formula  symmetry  system  method  remark  result
Ba8Zr3TiSe4S12  Cmmm  -  ML-DFT (r2SCAN)  -  static dielectric constant κ 47.3
Ac₄MgSi₃S₁₃  P-6c2, no. 188  evaluated at temperature T = 300 K  ML-DFT (r2SCAN)  -  lattice thermal conductivity without isotope scattering 1.20 W/m-K
LuPd(100)/gadolinium oxide (110) stack  -  -  ML-r2SCAN+rVV10 with HSE06 band edges  this method failed a lab check; 4f levels left out  electron barrier height 0.94 eV
gallium-silicon-selenium-sulfur glass (17 at.% Ga, 12 at.% Si, 45 at.% Se and 26 at.% S)  -  -  an ML model of a learned potential  -  mass per unit volume 3.39 g/cm^3
iridium (Ir)  Fm-3m, no. 225  isolated Mo impurity  ML-DFT (r2SCAN)  -  heat of solution with respect to the pure elemental solute -1.18 eV
rhenium (Re)  P6₃/mmc, no. 194  isolated Mo impurity  ML-DFT (r2SCAN)  -  heat of solution with respect to the pure elemental solute -0.14 eV
K₃AlSe₃  P2₁/c, no. 14  -  ML-DD-r2SCANH with spin-orbit coupling  -  estimated band-gap energy 4.69 eV
bismuth oxyiodide (001)/titanium disilicide (010) (Cmcm) stack  -  -  ML-r2SCAN+rVV10  this method failed a lab check  work of separation 0.77 J m⁻²